Machine-learning estimates

ML-r²SCAN+D3 run on amorphous Ge21Si22As13S39Se5 (remark: a learned potential made the glass) finished: formation energy = -0.27 eV/atom
ML-r²SCAN+D3 run on amorphous Ge–As–Se (28 at.% Ge, 66 at.% As and 6 at.% Se) (remark: a learned potential made the glass) finished: formation energy = 0.01 eV/atom
ML-DFT-r2SCAN run on amorphous Si92Ti6Mg2 oxide (remark: a learned potential made the glass) finished: formation energy = -2.93 eV/atom
ML-r²SCAN+D3 run on amorphous Ge–Si–Se (33 at.% Ge, 15 at.% Si and 52 at.% Se) (remark: a learned potential made the glass) finished: formation energy = -0.18 eV/atom
ML-r²SCAN+D3 run on amorphous Sb6Si6S88 (remark: a learned potential made the glass) finished: formation energy = -0.08 eV/atom
ML-DFT-r2SCAN run on amorphous Si-La-Ti-O-N (cation ratio Si:La:Ti = 50:48:2, N/(N+O) = 0.12) (remark: a learned potential made the glass) finished: formation energy = -3.13 eV/atom
ML-DFT-r2SCAN run on amorphous SiSrMgOx (Si:Sr:Mg = 48:35:17) (remark: a learned potential made the glass) finished: formation energy = -3.11 eV/atom
ML-DFT-r2SCAN run on amorphous Si-Al-Sc-O-N (cation ratio Si:Al:Sc = 63:27:10, N/(N+O) = 0.2) (remark: a learned potential made the glass) finished: formation energy = -2.61 eV/atom
ML-DFT-r2SCAN run on amorphous Al67Si15Ta11Ti7 oxide (remark: a learned potential made the glass) finished: formation energy = -3.07 eV/atom
ML-DFT-r2SCAN run on amorphous Si69Mg24Ti7 oxynitride with 28% N (remark: a learned potential made the glass) finished: formation energy = -2.35 eV/atom
ML-DFT-r2SCAN run on amorphous silicon strontium titanium oxide (Sr/(Si+Sr+Ti) = 0.1, Ti/(Si+Sr+Ti) = 0.03) (remark: a learned potential made the glass) finished: formation energy = -2.97 eV/atom
ML-DFT-r2SCAN run on amorphous Si78Al17Y5 oxynitride with 30% N (remark: a learned potential made the glass) finished: formation energy = -2.34 eV/atom
ML-DFT-r2SCAN run on amorphous LaSiAlOx (La:Si:Al = 48:26:26) (remark: a learned potential made the glass) finished: formation energy = -3.41 eV/atom
ML-r²SCAN+D3 run on amorphous Ga22As39Se29S10 (remark: a learned potential made the glass) finished: formation energy = -0.27 eV/atom
ML-DFT-r2SCAN run on amorphous Si-Sc-Ti-O-N (cation ratio Si:Sc:Ti = 58:33:9, N/(N+O) = 0.37) (remark: a learned potential made the glass) finished: formation energy = -2.42 eV/atom
ML-DFT-r2SCAN run on amorphous Te-Y-O-N (cation ratio Te:Y = 85:15, N/(N+O) = 0.22) (remark: a learned potential made the glass) finished: formation energy = -1.47 eV/atom
ML-r²SCAN+D3 run on amorphous Sb17Si10S73 (remark: a learned potential made the glass) finished: formation energy = -0.23 eV/atom
ML-DFT-r2SCAN run on amorphous Si68La32 oxynitride with 20% N (remark: a learned potential made the glass) finished: formation energy = -2.78 eV/atom
ML-DFT-r2SCAN run on amorphous Si-Al-O-N (cation ratio Si:Al = 52:48, N/(N+O) = 0.27) (remark: a learned potential made the glass) finished: formation energy = -2.43 eV/atom
ML-r²SCAN+D3 run on amorphous Ge–As–Se (51 at.% Ge, 13 at.% As and 36 at.% Se) (remark: a learned potential made the glass) finished: formation energy = -0.04 eV/atom
ML-DFT-r2SCAN run on amorphous SiYAlOx (Si:Y:Al = 49:26:25) (remark: a learned potential made the glass) finished: formation energy = -3.20 eV/atom
ML-r²SCAN+D3 run on amorphous Sb38S32Ga30 (remark: a learned potential made the glass) finished: formation energy = -0.32 eV/atom
ML-r²SCAN+D3 run on amorphous Ge–Si–Se (24 at.% Ge, 5 at.% Si and 71 at.% Se) (remark: a learned potential made the glass) finished: formation energy = -0.18 eV/atom
ML-DFT-r2SCAN run on amorphous SiAlTiOx (Si:Al:Ti = 54:44:2) (remark: a learned potential made the glass) finished: formation energy = -2.99 eV/atom
ML-DFT-r2SCAN run on amorphous Si-Sc-Ta-Ti-O-N (cation ratio Si:Sc:Ta:Ti = 69:16:10:5, N/(N+O) = 0.37) (remark: a learned potential made the glass) finished: formation energy = -2.27 eV/atom
ML-r²SCAN+D3 run on amorphous As37Ge18Te45 (remark: a learned potential made the glass) finished: formation energy = 0.10 eV/atom
ML-r²SCAN+D3 run on amorphous Ge–As–Te–S (15 at.% Ge, 5 at.% As, 26 at.% Te and 54 at.% S) (remark: a learned potential made the glass) finished: formation energy = -0.08 eV/atom
ML-r²SCAN+D3 run on amorphous Ge–Si–Sb–Te–S (55 at.% Ge, 4 at.% Si, 29 at.% Sb, 6 at.% Te and 6 at.% S) (remark: a learned potential made the glass) finished: formation energy = 0.00 eV/atom
ML-r²SCAN+D3 run on amorphous Si15Ge15Se50S20 (remark: a learned potential made the glass) finished: formation energy = -0.31 eV/atom
ML-r²SCAN+D3 run on amorphous Si23Sb3S53Se21 (remark: a learned potential made the glass) finished: formation energy = -0.40 eV/atom
ML-DFT-r2SCAN run on amorphous LaAlSiOx (La:Al:Si = 41:31:28) (remark: a learned potential made the glass) finished: formation energy = -3.36 eV/atom
ML-DFT-r2SCAN run on amorphous AlSiTiOx (Al:Si:Ti = 75:14:11) (remark: a learned potential made the glass) finished: formation energy = -3.09 eV/atom